Estimates, from a fitted model

# ML-estimated formation enthalpy [eV atom⁻¹]; ML-estimated Debye temperature θ_D [K]; ML-estimated thermal conductivity [W/(cm K)]; ML-estimated atomic volume Ω [Å³ per atom]
Hf₃MoO₈ = -3.33 450 0.0424 11.4
molybdenum(VI) sulfide = -0.64 280 0.079 19.8
Tl₃P = -0.03 110 0.069 27
Sc(Si₂Mn)₄ = -0.39 680 0.071 13.2
samarium(III) hydride = -0.61 400 0.053 10.3
Ca1.4Ti1.6O6 = -2.99 560 0.0272 11.9
Tm₅Cu₂Ga₄ (No. 55) = -0.61 280 0.118 21
Br₇Pt₃ = -0.31 130 0.0210 27
Al₂P = -0.37 470 0.365 18.7
europium pyrosilicate = -3.37 430 0.0499 13.0
Pd7As2 = -0.35 220 0.141 14.8
ZnSiF6 = -3.20 420 0.0397 11.4
TbOF = -4.21 410 0.0500 13.5
Al3Co = -0.40 550 0.091 14.3
Y5Ag24 = -0.19 230 0.53 19.2
Se2S5 = 0.01 160 0.0182 26
Er₃CrCl₁₂ = -2.26 200 0.0109 27
BiPPdO₆ = -1.54 340 0.0388 12.8
As3InO9 = -1.51 360 0.053 13.6
Li2S4C2 = -0.52 290 0.0247 17.2
H₂IrSO₅ = -1.11 320 0.0428 10.4
Sc₄.₇₅Si₃N₀.₂₅ (No. 193) = -0.97 520 0.0307 18.8
Cd₃Te₄ = -0.37 150 0.0083 33
molybdenum monocarbide = -0.19 760 1.30 10.3
Ho₅O₃ = -2.39 300 0.075 17.9
Ir₁₄Ge₁₉ = -0.33 240 0.080 16.0
Al₂₃Se₆ = -0.30 360 0.206 20
Na₂P₂O₄ = -2.23 390 0.0309 13.8
Pr₂Hf₂In₂CoS₁₁ = -1.55 270 0.0104 21
SrTi₂CrO₈ = -2.84 420 0.0249 13.5
TmH₄ = -0.48 440 0.061 8.6
BiGe (Fm-3m) = 0.00 170 0.221 26